{"formula": "Bi2Ge2Se5", "sg": "No. 164", "case": "(11-20) face", "xc": "ML-RPBE", "CO adsorption energy (RPBE) [eV]": -0.03}
{"formula": "BaInBi", "sg": "P3m1", "case": "Bi on In's site", "xc": "ML-r²SCAN with HSE06 band edges", "remark": "further charges may be stable", "charge-state transition level (0/-) referenced to the VBM [eV]": 0.42}
{"formula": "Pnma Sb2Se3(100) on P21/c As2Se3(010), fit 2", "xc": "ML-r²SCAN+rVV10 with HSE06 band edges", "VBM of Sb2Se3 relative to As2Se3 [eV]": 0.14}
{"formula": "La2Cu4Ni3P4Rh2", "sg": "No. 123", "xc": "ML-r²SCAN", "Drude plasma frequency [eV]": 3.66}
{"formula": "Mo17H12OF4", "sg": "No. 6", "xc": "ML-HSE", "estimated electronic band gap [eV]": 0.00}
{"formula": "melt-quenched amorphous TaLaMgON (24.2 at.% Ta, 5.1 at.% La, 4.8 at.% Mg, 51.4 at.% O and 14.5 at.% N)", "xc": "ML-r²SCAN+rVV10", "remark": "a learned potential made the glass", "Young's modulus (Y) [GPa]": 110}
{"formula": "ZnSiP2", "sg": "I-42d", "xc": "ML-r²SCAN+rVV10", "G [GPa]": 60}
{"formula": "Na8Ga6Si6O25", "sg": "No. 195", "xc": "ML-r²SCAN", "G [GPa]": 29.0}